Estimates for ideal, clean interfaces

ML-r2SCAN+rVV10 predicts that Fm-3m Cu(111) on F-43m HfPdSn(100) (remark: this method failed a lab check: work of separation) has a work of separation of 2.55 J/m2.

ML-r2SCAN+rVV10 gives F-43m ZnS (110) with a P42/m PdS (110) overlayer a work of separation of 0.37 J/m2.

ML-r2SCAN+rVV10 predicts that P63/mcm Hf5Si3 (10-10) with a Pm-3m NbIr3 (110) overlayer has a work of separation of 6.01 J/m2.

ML-r2SCAN+rVV10 predicts that Ir(001) on YF3(001) (β-YF3 structure) (remark: this method failed a lab check: a work of adhesion's change between two substrates) has a work of separation of 0.89 J/m2.

ML-r2SCAN+rVV10 gives C2/c LuNbO4 (010) with a Pnma YF3 (101) overlayer a work of separation of 0.85 J/m2.

ML-r2SCAN+rVV10 gives P6/mmm LaCu2 (10-11) with a Fm-3m Ir (110) overlayer a work of separation of 4.26 J/m2.

ML-r2SCAN+rVV10 gives I41/amd TiO2 (112) with a Pm-3n Nb3Au (100) overlayer (remark: this method failed a lab check: work of separation) a work of separation of 2.79 J/m2.

ML-r2SCAN+rVV10 predicts that Fm-3m NiSi2 (110) with a P63/mmc Tb (10-10) overlayer has a work of separation of 3.48 J/m2.

ML-r2SCAN+rVV10 predicts that Pm-3m SrHg (100) with a Fm-3m Al (110) overlayer has a work of separation of 1.74 J/m2.

ML-r2SCAN+rVV10 predicts that P4/nmm LiOH (001) with an I4/m Nb5Te4 (100) overlayer (remark: this method failed a lab check: work of separation) has a work of separation of 0.11 J/m2.

ML-r2SCAN+rVV10 gives Im-3m Ir3Ge7 (100) with a Pnma SrRuO3 (010) overlayer a work of separation of 1.73 J/m2.

ML-r2SCAN+rVV10 predicts that Pm-3m Ca3BiN (110) with a Fm-3m Th (110) overlayer (remark: this method failed a lab check: work of separation) has a work of separation of 1.11 J/m2.